Estimates for ideal, clean interfaces

| Compound | Method | Remark | Ideal work of separation [J/m^2] |
|---|---|---|---|
| hexagonal SrPd5(10-10)/tetragonal NbPd3(001) interface | estimated r2SCAN+rVV10 | - | 4.52 |
| orthorhombic Bi2GeO5(110)/orthorhombic LaBO3(100) interface | estimated r2SCAN+rVV10 | - | 1.04 |
| rhombohedral RbPrSe2(0001)/rhombohedral Ga2O3(0001) interface | estimated r2SCAN+rVV10 | - | 0.7 |
| orthorhombic ScGe(111)/cubic MgPd(110) interface | estimated r2SCAN+rVV10 | - | 2.14 |
| Cmcm Zr3AlN(021) on P6/mmm ScB2(10-11) | estimated r2SCAN+rVV10 | - | 3.57 |
| monoclinic As2Se3(010)/monoclinic SrBiO3(010) interface | estimated r2SCAN+rVV10 | - | 0.77 |
| W(110) [Im-3m]/cubic LaCd(110) interface | estimated r2SCAN+rVV10 | - | 3 |
| cubic YAg(111)/hexagonal Tc(0001) interface | estimated r2SCAN+rVV10 | - | 3.14 |
| NiAl(110) on TaN(10−10) (tungsten carbide structure) | estimated r2SCAN+rVV10 | this method has passed no lab check, and failed one on pairs that react | 1.82 |
| cubic YIr2(100)/rhombohedral Ni3S2(01-12) interface | estimated r2SCAN+rVV10 | - | 3.33 |
| cubic Ni(100)/orthorhombic ThS2(001) interface | estimated r2SCAN+rVV10 | this method failed a lab check: work of separation | 2.38 |
| Pnma IrSi(101) on Pnma ThSe2(101) | estimated r2SCAN+rVV10 | this method failed a lab check: work of separation | 0.92 |